# Values estimated by a neural network for known or invented materials (not calculations)

We ran ML-r2SCAN on AlTaTi2 (P4/mmm) and found that its hyperbolic bandwidth is 0.000 eV.
When PtBi3In6Sc3Mg6 (Cm) is calculated with ML-r2SCAN, the hyperbolic bandwidth is 0.000 eV.
We ran ML-r2SCAN on Ag2Co2CeBaP4 (I4/mmm) and found that its hyperbolic bandwidth is 0.000 eV.
We ran ML-r2SCAN on TiMoSi4 (C2/m) and found that its hyperbolic bandwidth is 0.000 eV.
We ran ML-r2SCAN on SrLaZr6 (R3m) and found that its hyperbolic bandwidth is 0.000 eV.
We ran ML-r2SCAN on AlGeBiMo (Amm2) and found that its hyperbolic bandwidth is 0.000 eV.
When ZnCr2C (P6_3/mmc) is calculated with ML-r2SCAN, the hyperbolic bandwidth is 0.000 eV.
We ran ML-r2SCAN on La6Te5Ga (Cmmm) and found that its hyperbolic bandwidth is 0.000 eV.
We ran ML-r2SCAN on Mg7La2 (R-3m) and found that its hyperbolic bandwidth is 0.000 eV.
We ran ML-r2SCAN on Ru12Bi2GaIn3Al4 (P4/mmm) and found that its hyperbolic bandwidth is 0.000 eV.
We ran ML-r²SCAN+rVV10 on La2N (R-3m) and found that its hyperbolic bandwidth is 0.000 eV.
We ran ML-r2SCAN on Mg6InSi8Pd2Rh6 (I-42m) and found that its hyperbolic bandwidth is 0.000 eV.
When AgIr2Ba4 (P-62c) is calculated with ML-r2SCAN, the hyperbolic bandwidth is 0.000 eV.
We ran ML-r2SCAN on BiGa2Pt2 (I4/mmm) and found that its hyperbolic bandwidth is 0.000 eV.
We ran ML-r2SCAN on PtNi2FeGa7 (P6_3/mmc) and found that its hyperbolic bandwidth is 0.000 eV.
When Ga2RuMg3 (Immm) is calculated with ML-r2SCAN, the hyperbolic bandwidth is 0.000 eV.
When Au6Rh5Mg (Immm) is calculated with ML-r2SCAN, the hyperbolic bandwidth is 0.000 eV.
We ran ML-r2SCAN on Pd3NbO6 (Cmmm) and found that its hyperbolic bandwidth is 0.187 eV.
When ordered Zr0.5Hf1.5Ge (P-3m1) is calculated with ML-r2SCAN, the hyperbolic bandwidth is 0.000 eV.
When AuZnLaGe (Pmmm) is calculated with ML-r2SCAN, the hyperbolic bandwidth is 0.000 eV.
We ran ML-r2SCAN on RuGa3La (Cmme) and found that its hyperbolic bandwidth is 0.000 eV.
When RaMg2Pd4Cd (R-3m) is calculated with ML-r2SCAN, the hyperbolic bandwidth is 0.000 eV.
We ran ML-r2SCAN on AuPd3Ba2 (R-3m) and found that its hyperbolic bandwidth is 0.000 eV.
We ran ML-r2SCAN on ordered La2Sn0.5Si0.5 (P2_1/m) and found that its hyperbolic bandwidth is 0.000 eV.